Estimated by a model fitted to DFT

rutile GeO2 (P4_2/mnm), complex of a nickel interstitial defect and an oxygen vacancy (Ni_i–V_O) by ML-estimated HSE06 => binding energy Eb for V_O^× + Ni_i^× ⇌ (V_O–Ni_i)^× (positive = bound) 1.26 eV
GaN, complex of an iron interstitial defect and substitutional lanthanum on the gallium site (Fe_i–La_Ga) by ML-HSE06 => binding energy Eb for La_Ga^× + Fe_i^••• ⇌ (La_Ga–Fe_i)^••• (positive = bound) 0.34 eV
Ge, complex of substitutional titanium and substitutional nitrogen (Ti_Ge–N_Ge) by ML-predicted HSE06 => binding energy Eb for N_Ge^• + Ti_Ge^× ⇌ (N_Ge–Ti_Ge)^• (positive = bound) 0.77 eV
Si, complex of substitutional palladium and substitutional carbon (Pd_Si–C_Si) by ML-predicted HSE06 => binding energy Eb for EF = Ev + Eg/2 (positive = bound) 0.62 eV
4H-SiC, complex of substitutional phosphorus on the silicon site and substitutional beryllium on the carbon site (P_Si–Be_C) by ML-estimated HSE06 => binding energy Eb for Be_C′ + P_Si^• ⇌ (Be_C–P_Si)^× (positive = bound) 1.56 eV
Si2N2O (Cmc2_1), complex of a lithium interstitial defect and an oxygen vacancy (Li_i–V_O) by estimated HSE06 => binding energy Eb for V_O^× + Li_i′ ⇌ (V_O–Li_i)′ (positive = bound) 2.08 eV
rutile TiO2 (P4_2/mnm), complex of an oxygen interstitial and substitutional manganese on the titanium site (O_i–Mn_Ti) by ML-estimated HSE06 => binding energy Eb for Mn_Ti^× + O_i^× ⇌ (Mn_Ti–O_i)^× (positive = bound) 0.18 eV
cuprite Cu2O, complex of a chlorine interstitial defect and substitutional hafnium on the copper site (Cl_i–Hf_Cu) by surrogate HSE06 => binding energy Eb for EF = Ev + Eg/2 (positive = bound) 1.07 eV